Neural-network predictions for possibly hypothetical materials.

When NaSn(CO3)(PO4) (#11) (at 300 kelvin) is calculated with ML-r2SCAN, the κ_lat without phonon-isotope scattering is 1.56 W/mK.
We ran ML-r2SCAN on a (201) slab of Sn4As3Se (#12) and found that its specific surface energy is 0.35 J/m2.
When amorphous germanium-arsenic-selenium (15 at.% Ge, 30 at.% As and 55 at.% Se) is calculated with ML-r²SCAN+rVV10 (remark: a learned potential made the glass), the energy of formation is -0.09 eV atom⁻¹.
We ran ML-r2SCAN on TiTaMnPt (#99) and found that its intraband plasma frequency is 3.95 eV.
We ran ML-r2SCAN on a (201) slab of Mg2Ir5InB2 (#127) and found that its CO adsorption energy using the regularized-restored SCAN (r²SCAN) functional is -2.48 eV.
When NbMo6Co (Amm2) is calculated with ML-r2SCAN, the intraband plasma frequency is 4.23 eV.
When the (001) surface of La2MoO6 (P-1) (from the bulk band edges) is calculated with ML-HSE06, the E_vac − E_VBM is 6.94 eV.
When Rh2PdZn9 (#123) is calculated with ML-r2SCAN, the E_f is -0.36 eV atom⁻¹.
We ran ML-r²SCAN+rVV10 on the (10-1) surface of Cd(PO3)2 (P21/c) and found that its specific surface energy is 0.76 J/m2.
We ran ML-r²SCAN with HSE06 band edges on Au on Ga's site in GaAl4P5 (Imm2) (in the growth that favours it most) (remark: further charges may be stable) and found that its ΔH_f (E_F = E_VBM + E_g/2) is 1.89 eV.
When CsK4TlSi2Ge2S14 (#111) is calculated with ML-HSE06, the predicted energy gap is 2.75 eV.
We ran ML-r2SCAN on amorphous alumina covered by Ti3Tc (remark: a learned potential made the glass; this method failed a lab check) and found that its WF_eff is 3.71 eV.
We ran ML-r2SCAN on a neutral Co vacancy defect (Vac(Co)) in Co3Al (#187) (cobalt-rich environment) and found that its formation energy is 1.05 eV.
We ran ML-r²SCAN+rVV10 with HSE06 band edges on a Se self-interstitial (Se(i)) in Sb2SiSe7 (#4) (under the most favorable growth conditions for the defect) (remark: further charges may be stable) and found that its ΔH_f (E_F = E_VBM + E_g/2) is 0.69 eV.
When Sr2AlO3Br (#129) (at 300 kelvin) is calculated with ML-r2SCAN, the κ_lat without phonon-isotope scattering is 5.7 W/mK.
When amorphous nickel-boron-phosphorus (33 at.% Ni, 60 at.% B and 7 at.% P) is calculated with ML-r2SCAN (remark: a learned potential made the glass; the modulus is about 15% above a fully relaxed glass's), the elastic modulus (E) is 181 GPa.
We ran ML-HSE06 on a Se vacancy defect (Vac(Se)) in Al4Zn2Sn12Se35 (#29) (remark: further charges may be stable) and found that its trap level E_t − E_v (-1/0) is 1.13 eV.
When diyttrium trisulfide (#11) is calculated with ML-HSE06, the high-frequency dielectric constant is 5.60.
When BiPt2Te2 (#166) is calculated with ML-r²SCAN+rVV10, the predicted energy gap is 0.00 eV.
When BaAg(SeO3)2 (#15) is calculated with ML-r2SCAN, the effective mass of electrons is 10.9 m_e.
When a (111) slab of Ba2MgIn3 (#69) is calculated with ML-r2SCAN, the specific surface energy is 0.55 J/m2.
We ran ML-r2SCAN on lead on an InAlAs2 (110) substrate and found that its interface energy per unit area is 0.52 J/m2.
We ran ML-HSE06 on Ba9Y4Tl8O27 (R-3m) and found that its predicted energy gap is 2.15 eV.
When CsCdHfF7 (Cmcm) is calculated with ML-r2SCAN, the effective hole mass is 11.0 m_e.